Er2Ge2O7(211) (Fd-3m) by ML-r²SCAN (remark: 4f levels left out) → ionization potential (IP) 5.76 eV
CaW2O7 (Pnma), (100) surface by ML-r²SCAN → ionization potential (IP) 8.05 eV
Cd2Te3Zn(100) (Imm2) by ML-r2SCAN+rVV10 → ionization potential (IP) 5.53 eV
Nd2NiO6Pt(010) (P21/c) by ML-r²SCAN (remark: 4f levels left out) → ionization potential (IP) 5.44 eV
Al2GeTe(110) (Pna21) by ML-r²SCAN → ionization potential (IP) 4.96 eV
IrLu6O12(10-11) (R-3) by ML-r²SCAN → ionization potential (IP) 5.76 eV
Cs2V2O6·H2O(100) (Pbcm) by ML-r2SCAN+rVV10 → ionization potential (IP) 6.26 eV
MgCdSe2 (I-42d), (110) surface by ML-r²SCAN → ionization potential (IP) 6.33 eV
FeGaNd3S7(21-30) (P63) by ML-r²SCAN (remark: 4f levels left out) → ionization potential (IP) 4.00 eV
AlO3Sn(10-11) (P-31m) by ML-r²SCAN → ionization potential (IP) 6.31 eV
AgIn5Se8 (P-42m), (001) surface by ML-r2SCAN+rVV10 → ionization potential (IP) 5.85 eV
BSI (Pca21), (100) surface by ML-r2SCAN+rVV10 → ionization potential (IP) 5.83 eV
Ge3N5Y(012) (P212121) by ML-r²SCAN → ionization potential (IP) 5.01 eV
F6NbZn(111) (P21) by ML-r2SCAN+U → ionization potential (IP) 5.35 eV
Ga2O6Sr3(10-1) (C2/m) by ML-r²SCAN → ionization potential (IP) 4.71 eV
Cd7Te6S (R3m), (11-20) surface by ML-r²SCAN → ionization potential (IP) 5.63 eV
Zn3BeSe4 (I-42m), (001) surface by ML-r²SCAN → ionization potential (IP) 5.76 eV
Ga2N4O9(10-1) (P21/c) by ML-r2SCAN+rVV10 → ionization potential (IP) 7.12 eV
LaP2S7Tl2(110) (C2/m) by ML-r2SCAN+rVV10 → ionization potential (IP) 5.82 eV
C16Si15Zr(201) (C2/m) by ML-r²SCAN → ionization potential (IP) 5.16 eV
As7Ga8P(110) (F-43m) by ML-r²SCAN → ionization potential (IP) 5.21 eV
AlF6InMg(0001) (P312) by ML-r²SCAN → ionization potential (IP) 6.41 eV
AsS3Sc3(110) (I4132) by ML-r²SCAN → ionization potential (IP) 5.18 eV
NiTa2O6 (P42/mnm), (110) surface by ML-r2SCAN+U → ionization potential (IP) 7.37 eV
GaLa2N3(021) (C2/c) by ML-r²SCAN → ionization potential (IP) 3.58 eV
Li2MgSe4Si(101) (I-4) by ML-r2SCAN+rVV10 → ionization potential (IP) 5.65 eV
Ag2BaSe2(0001) (P-3m1) by ML-r²SCAN → ionization potential (IP) 5.21 eV
RbHf2N3 (P-3m1), (10-12) surface by ML-r²SCAN → ionization potential (IP) 3.25 eV
BaBe2S3(001) (Cmcm) by ML-r²SCAN → ionization potential (IP) 5.34 eV
C32H34N4O10 (P-1), (01-1) surface by ML-r2SCAN+rVV10 → ionization potential (IP) 5.40 eV
LiAlTe2 (C2), (101) surface by ML-r²SCAN → ionization potential (IP) 5.65 eV
Pb2Se3Tl2(11-2) (Cc) by ML-r2SCAN+rVV10 → ionization potential (IP) 4.51 eV